Machine-learning estimates.

ML-r²SCAN+rVV10 predicts that GaAlGeTe [Cc] has a mean lattice thermal conductivity with one isotope of each element at 300 K by the Boltzmann equation in r2SCAN of 13 W/(m K).
ML-r2SCAN gives B4HY (201) [Cmmm, No. 65] a work function of 3.9 eV.
ML-r²SCAN with HSE06 band edges gives a La-site vacancy in FLaTe [P4/nmm, No. 129] (at the defect's most favorable μ limit) (remark: further charges may be stable) a formation energy with Fermi level in mid gap of 2.1 eV.
ML-r2SCAN predicts that Ni2In in contact with GaSb(110) has an interface energy of 0.2 J/m².
ML-r²SCAN+rVV10 with HSE06 band edges predicts that a SrSi6N8(100)/RbSmO2(10-11) junction (remark: 4f levels left out) has a valence offset (film less substrate) of 0.9 eV.
ML-r2SCAN predicts that SrBa(SO4)2 [P-3] has a hole mass of 5 m_e.
ML-r2SCAN gives calcium gallate (001) [Pnma, No. 62] a surface energy of 1.2 J/m².
ML-r2SCAN predicts that CuMg8Zn4 [I4/m, No. 87] has a plasma frequency of 6.0 eV.
ML-r²SCAN+rVV10 predicts that rhombohedral Ga2O3(0001) on an YCuO2(11-20) substrate (remark: this method failed a lab check) has a work of separation of 1.8 J/m².
ML-r2SCAN gives amorphous Co0.73B0.14Zr0.13 alloy (remark: a learned potential made the glass) a formation energy of 0.0 eV/atom.
ML-r²SCAN with HSE06 band edges predicts that Cl replacing O in O25Ta9V [I-4, No. 82] (remark: further charges may be stable) has a transition level above valence band (0/-1) of 3.9 eV.
ML-r2SCAN gives AgAl2HO8Zn4 (201) [P2_1, No. 4] an ionization potential of 5.9 eV.
ML-r2SCAN gives CaN2Zr [R-3m, No. 166] an electronic permittivity of 8.
ML-r²SCAN+rVV10 with HSE06 band edges gives Pd2Si(11-21) on cubic CuI(110) (remark: this method failed a lab check) an electron barrier of 1.8 eV.
ML-r²SCAN with HSE06 band edges gives TaV2 in contact with ZnSe(001) (remark: this method failed a lab check) an electron barrier of 1.3 eV.
ML-r2SCAN predicts that the (104) surface of MnNiSi4 [P4/mmm] has an adsorption energy of O by r2SCAN of -0.8 eV.